Estimates for ideal, clean interfaces

rhombohedral TlBiTe₂(0001) deposited on orthorhombic PtO₂(010) by ML-r²SCAN+rVV10 => work per unit area to separate the interface into two free surfaces 1.19 J/m²
Fm-3m ErSb(100) on R-3 CrCl3(0001) by ML-r²SCAN+rVV10 (remark: this method failed a lab check: work of separation) => work per unit area to separate the interface into two free surfaces 0.47 J/m²
cubic NdCd(100) deposited on rhombohedral CuRhO₂(01-12) by ML-r²SCAN+rVV10 (remark: this method failed a lab check: work of separation) => work per unit area to separate the interface into two free surfaces 3.57 J/m²
hexagonal Co(10-10) deposited on tetragonal ScPO₄(110) by ML-r²SCAN+rVV10 (remark: this method failed a lab check: work of separation) => work per unit area to separate the interface into two free surfaces 0.69 J/m²
Fm-3m PtSn2(110) on I-42d ZnSnSb2(110) by ML-r²SCAN+rVV10 (remark: this method failed a lab check: work of separation) => work per unit area to separate the interface into two free surfaces 1.04 J/m²
Fm-3m Al(110) on Pm-3m LaMg(110) by ML-r²SCAN+rVV10 => work per unit area to separate the interface into two free surfaces 2.27 J/m²
P63/m Nb3Te4(10-10) on R-3m GaGeTe(0001) by ML-r²SCAN+rVV10 (remark: this method failed a lab check: work of separation) => work per unit area to separate the interface into two free surfaces 0.52 J/m²
tetragonal Hf₃Ge₂(110) deposited on tetragonal CoPt(101) by ML-r²SCAN+rVV10 => work per unit area to separate the interface into two free surfaces 4.01 J/m²
Al(111)/Al-terminated Nb₂AlC(0001) stack by ML-r²SCAN+rVV10 (remark: this method has passed no lab check, and failed one on pairs that react) => reversible work per unit area to separate the interface into two free surfaces 2.38 J/m²
cubic ZnAl₂O₄(110) deposited on cubic AlAs(110) by ML-r²SCAN+rVV10 => work per unit area to separate the interface into two free surfaces 1.69 J/m²
cubic Al(111) deposited on cubic Cs₂PtCl₆(111) by ML-r²SCAN+rVV10 (remark: this method failed a lab check: work of separation) => work per unit area to separate the interface into two free surfaces 0.56 J/m²
tetragonal ZnF₂(101) deposited on hexagonal InN(10-10) by ML-r²SCAN+rVV10 => work per unit area to separate the interface into two free surfaces 1.13 J/m²